Machine-learning estimates, not calculations

crystal, theory, remark, work per unit area to separate the interface into two free surfaces [J m-2]
Ag (110) on RbCaF3 (100), ML-predicted r²SCAN+rVV10, this method failed a lab check: work of separation, 0.47
Ta2N (10-10) on Pt (110), ML-predicted r²SCAN+rVV10, -, 4.92
LiZnN (110) on SrIn2O4 (101), ML-predicted r²SCAN+rVV10, -, 1.5
Au (111) on BiOI (001), ML-predicted r²SCAN+rVV10, this method failed a lab check: work of separation, 0.44